{"formula": "ScAsS3", "sg": "Pnma", "case": "Mg on Sc's site, in the growth that favours it most", "xc": "ML-r2SCAN+rVV10 with HSE06 band edges", "remark": "further charges may be stable", "defect formation energy ΔHD,q (q = -1, EF = EV) [eV]": 1.40}
{"formula": "ordered Ca4Zn0.875Hg0.125Te4.375S0.625", "sg": "R3m", "case": "Te-on-Zn antisite defect (Te_Zn), under the most favorable growth conditions for the defect", "xc": "ML-r2SCAN+rVV10 with HSE06 band edges", "remark": "further charges may be stable", "defect formation energy ΔHD,q (q = -1, EF = EV) [eV]": 2.62}
{"formula": "ZnBeTe2", "sg": "Pmn21", "case": "N on Te's site, in the growth that favours it most", "xc": "ML-r2SCAN+rVV10 with HSE06 band edges", "remark": "further charges may be stable", "defect formation energy ΔHD,q (q = -1, EF = EV) [eV]": 3.33}
{"formula": "CaAl2Te4", "sg": "P4/nbm", "case": "interstitial H, in the growth that favours it most", "xc": "ML-r2SCAN+rVV10 with HSE06 band edges", "remark": "further charges may be stable", "defect formation energy ΔHD,q (q = -1, EF = EV) [eV]": 3.26}
{"formula": "ordered BaSe0.8S0.2", "sg": "Immm", "case": "H-for-S substitution (H_S), under the most favorable growth conditions for the defect", "xc": "ML-r2SCAN+rVV10 with HSE06 band edges", "remark": "further charges may be stable", "defect formation energy ΔHD,q (q = -1, EF = EV) [eV]": 3.49}
{"formula": "Na4MoO5", "sg": "P-1", "case": "Mo vacancy (V_Mo), under the most favorable growth conditions for the defect", "xc": "ML-r2SCAN with HSE06 band edges", "remark": "further charges may be stable", "defect formation energy ΔHD,q (q = -1, EF = EV) [eV]": 7.92}
{"formula": "HfSnS3", "sg": "Pnma", "case": "N-for-S substitution (N_S), under the most favorable growth conditions for the defect", "xc": "ML-r2SCAN+rVV10 with HSE06 band edges", "remark": "further charges may be stable", "defect formation energy ΔHD,q (q = -1, EF = EV) [eV]": 1.68}
{"formula": "magnesium orthogermanate (Mg2GeO4)", "sg": "Pnma", "case": "N-for-O substitution (N_O), under the most favorable growth conditions for the defect", "xc": "ML-r2SCAN with HSE06 band edges", "remark": "further charges may be stable", "defect formation energy ΔHD,q (q = -1, EF = EV) [eV]": 6.11}
{"formula": "ZnAs2", "sg": "P43212", "case": "C on As's site, in the growth that favours it most", "xc": "ML-r2SCAN with HSE06 band edges", "remark": "further charges may be stable", "defect formation energy ΔHD,q (q = -1, EF = EV) [eV]": 3.25}
{"formula": "LiMg4MoN5", "sg": "P1", "case": "Mg vacancy (V_Mg), under the most favorable growth conditions for the defect", "xc": "ML-r2SCAN with HSE06 band edges", "remark": "further charges may be stable", "defect formation energy ΔHD,q (q = -1, EF = EV) [eV]": 5.87}
{"formula": "Ag2MgSnS4", "sg": "I-4", "case": "F on S's site, in the growth that favours it most", "xc": "ML-r2SCAN with HSE06 band edges", "remark": "further charges may be stable", "defect formation energy ΔHD,q (q = -1, EF = EV) [eV]": 3.02}
{"formula": "ordered MgGeAs0.5P1.5", "sg": "C2", "case": "Al-for-Ge substitution (Al_Ge), under the most favorable growth conditions for the defect", "xc": "ML-r2SCAN with HSE06 band edges", "remark": "further charges may be stable", "defect formation energy ΔHD,q (q = -1, EF = EV) [eV]": 1.45}
{"formula": "tin monotelluride (SnTe)", "sg": "Pnma", "case": "F-for-Te substitution (F_Te), under the most favorable growth conditions for the defect", "xc": "ML-r2SCAN+rVV10 with HSE06 band edges", "remark": "further charges may be stable", "defect formation energy ΔHD,q (q = -1, EF = EV) [eV]": 1.78}
{"formula": "Al4GeSe7", "sg": "Pc", "case": "Al vacancy (V_Al), under the most favorable growth conditions for the defect", "xc": "ML-r2SCAN+rVV10 with HSE06 band edges", "remark": "further charges may be stable", "defect formation energy ΔHD,q (q = -1, EF = EV) [eV]": 3.01}
{"formula": "ScAuSn", "sg": "F-43m", "case": "interstitial H (H_i), under the most favorable growth conditions for the defect", "xc": "ML-r2SCAN with HSE06 band edges", "remark": "further charges may be stable", "defect formation energy ΔHD,q (q = -1, EF = EV) [eV]": 1.93}
{"formula": "Cd3BeTe4", "sg": "P-43m", "case": "Sb on Te's site, in the growth that favours it most", "xc": "ML-r2SCAN+rVV10 with HSE06 band edges", "remark": "further charges may be stable", "defect formation energy ΔHD,q (q = -1, EF = EV) [eV]": 1.61}